ML-r²SCAN+rVV10 with HSE06 band edges gives ZnF2(101) with a PbTi3O7(100) overlayer a valence band discontinuity ΔE_v (positive if higher in PbTi3O7) of 2.93 eV.
ML-r²SCAN+rVV10 with HSE06 band edges predicts that KPrO2(0001) with a ScPtSb(110) overlayer (remark: 4f levels left out) has a valence band discontinuity ΔE_v (positive if higher in ScPtSb) of 0.63 eV.